Estimated by a model fitted to DFT

With surrogate r²SCAN+rVV10, we obtain for TiO2(101) [I41/amd] deposited on BaI2(001) [Pnma] a work of interfacial separation of 0.37 J/m².
Calculations on Ge2Sb2Te5(0001) [P-3m1] deposited on BaTe(100) [Fm-3m] with surrogate r²SCAN+rVV10 yield a work of interfacial separation of 0.34 J/m².